Estimates only: a machine-learned model predicted what each named method would give, and no value below is a calculation or measurement. Some random noise has been added.

Density functional theory with ML-estimated DFT (r2SCAN) puts the dopant segregation energy (positive if the dopant prefers the semiconductor interior to every interface site) for Ni$_{3}$Ge (Cu3Au type) on Si(111) with germanium substituting for Si at the interface (remark: an idealized interface) at about -0.1 eV.
For an interface between Sr$_{5}$Ge$_{3}$ (relaxed from COD 8101451) and SiGe(001) containing substitutional sulfur on the Si site (remark: an idealized interface), the ML-estimated DFT (r2SCAN) segregation energy (minimum dopant energy over interface sites minus its energy within the semiconductor) is about -1.3 eV.
At the ML-estimated r²SCAN+rVV10 level, the relaxed work of separation (cost per unit area of detaching the film, with the impurity on the more favourable face) for an interface holding oxygen at 3/4 monolayer coverage between Pt(001) and lithium niobate-type LiNbO$_{3}$(11-20) (remark: this method failed a lab check: a work of adhesion's change between two substrates) is about 1.0 J/m².
The predicted binding energy for neutral defects (isolated defects minus complex) for substitutional S neighboring Cr at an interstitial site in α-germanium, using ML-estimated hybrid DFT (HSE06), is 1.47 eV.
Estimated binding energy Eb for neutral pair from neutral constituents (isolated defects minus complex) for interstitial Co next to interstitial Zr in diamond-cubic Ge (Fd-3m) (ML-estimated hybrid DFT (HSE06)): about 1.7 eV.
[ML-estimated hybrid DFT (HSE06)] The association energy for neutral pair from neutral constituents (positive if bound) for Fe on Mg's site next to interstitial Zr in MgO (Fm-3m) is 6.0 eV.
Entry for Bi(0001)/molybdenum disilicide-type MoSi$_{2}$(110) with nitrogen at a coverage of 3/4 ML between film and substrate (remark: this method has passed no lab check, and failed one on pairs that react): ML-estimated r²SCAN+rVV10 work of separation (relaxed separated slabs minus the joined interface, per unit area, with the impurity on its preferred side) = 0.6 J/m².
For a Re–Se defect pair ($\mathrm{Re_{Hf}}$–$\mathrm{Se_{O}}$) in monoclinic HfO$_{2}$ (P2$_{1}$/c), the binding energy E$_{b}$ (neutral pair from neutral constituents, positive = bound) expected from ML-estimated hybrid DFT (HSE06) is 1.25 eV.
Based on ML-estimated DFT (r2SCAN), the segregation energy (minimum dopant energy over interface sites minus its energy within the semiconductor) for one carbon atom in place of a host Si atom at the interface of VH$_{2}$ (relaxed from COD 1538936) on Si(001) (remark: an idealized interface) is estimated at -1.0 eV.
In this work, the incremental interstitial binding energy for an interstitial iron atom attached to a vacant site bordered by four N in substitutional positions in silicon (remark: all defects neutral) at the ML-estimated hybrid DFT (HSE06) level is 0.7 eV.
Modelling zinc on the Si sublattice at the LaSi$_{2}$ (ThSi2 type)/SiGe(001) interface (remark: an idealized interface) with ML-estimated DFT (r2SCAN), one finds that the interface segregation energy (lowest-energy interface site minus semiconductor bulk site) is -1.27 eV.
In the ML-estimated DFT (r2SCAN) description of NiAl(110) in contact with fluorite-type CoSi$_{2}$(111) across an interface containing phosphorus at an areal density of 4.1 nm^-2 (remark: not checked against measurements), the relaxed work of separation (impurity left on the energetically preferred surface) is about 1.25 J/m².
Evaluating the complex binding energy (neutral pair from neutral constituents, positive means attraction) for a S-for-Te substitution adjacent to a Bi-for-Te substitution (S_Te–Bi_Te) in Te1 Zn1 (F-43m, cubic) with ML-estimated hybrid DFT (HSE06) gives about 0.30 eV.
For CuAu(101) deposited over 1.3e15 atoms/cm² of sulfur on Hf-terminated aluminium diboride-type HfB$_{2}$(0001) (remark: this method has passed no lab check, and failed one on pairs that react), the ML-estimated r²SCAN+rVV10 relaxed interfacial work of separation is about 1.1 J/m².
Turning to a vacancy of B next to Cu on B's site in zinc-blende BN, the ML-estimated hybrid DFT (HSE06) binding energy (positive if they attract) (between neutral defects) amounts to about 1.8 eV.
Result for the TiAl(101)/HfO$_{2}$(101) (tetragonal zirconia type) interface with 1.0e15 atoms/cm² of titanium (remark: this method failed a lab check: a work of adhesion's change between two substrates), ML-estimated r²SCAN+rVV10 level, work of separation (relaxed, with the impurity staying on whichever surface gives the lower energy): 2.89 J/m².
What does ML-estimated DFT (r2SCAN) give for the work of separation (relaxed separated slabs minus the joined interface, per unit area, with the impurity on its preferred side) of an interface holding 13.2 atoms of manganese per square nanometre between Cu(111) and ZrO$_{2}$(101) (tetragonal zirconia type) (remark: not checked against measurements)? about 1.7 J/m².
